Estimated by a model fitted to DFT

film of Ru (0001) on In2Si2O7 (010)
functional: ML-r2SCAN+rVV10
remark: this method failed a lab check: work of separation
work of separation: 1.87 J/m²

film of Y3TaO7 (110) on monoclinic BiVO4 (110)
functional: ML-r2SCAN+rVV10
work of separation: 1.14 J/m²